Sc-Zr-Bi compound ScZrBi (No. 139), (101) facet
functional: ML-r²SCAN+rVV10
workfunction: 3.53 eV

(120) NbB12C2 surface (No. 74)
functional: ML-DFT-r2SCAN
workfunction: 4.77 eV